Sr2IrPd3Sb4 (P-4m2) / ML-r2SCAN / absorption cross section per unit volume of a small sphere in water from 700 to 1350 nm: 6.6 μm²/μm³
C22H27Cl2PPb (C2, #5) / ML-r²SCAN+rVV10 / K/μ: 2.4
ordered In0.5Al0.5P (R3m, #160), antisite P on the Al sublattice / ML-r²SCAN with HSE06 band edges (remark: further charges may be stable) / (-/0) acceptor level below the conduction band: 0.3 eV
Ba-Fe-In-Sn compound Ba2Fe4InSn (P-3m1, #164) / ML-r2SCAN / mean acoustic wave velocity: 2.2 km/s
ZrNb2Ge (Cmcm) / ML-r2SCAN / elastic constant C12: 116 GPa
LiPd2Ag3 (Cmmm) / ML-r2SCAN / transverse sound velocity: 1.9 km/s
cubic CrN (100)/tetragonal Cu2ZnSiTe4 (001) junction / ML-r²SCAN+rVV10 / smallest cross-interface atomic separation: 1.9 Å
CaScSi4Ni2Ir2 (I-4m2, #119) / ML-r2SCAN / charge-current spin polarization P_j: 8 %
Ba12NaEuH12O12 (C2221) / ML-r²SCAN+rVV10 / hole effective mass along c: 9 m0
InAs0.875Sb0.125/GaSb heterostructure, (001) orientation, at the in-plane lattice constant of AlSb / ML-HSE06 with spin–orbit coupling / predicted band gap E_g of GaSb: 0.46 eV
lithium copper chloride LiCuCl2 (C2/m, #12) / ML-r²SCAN+rVV10 shifted to the HSE06 gap / predicted absorption onset energy minus bandgap: 0.18 eV
Ca3AlN (Pm-3m) / ML-r2SCAN / interband part of Im ε(ω) at a photon energy of 0.5 eV: 14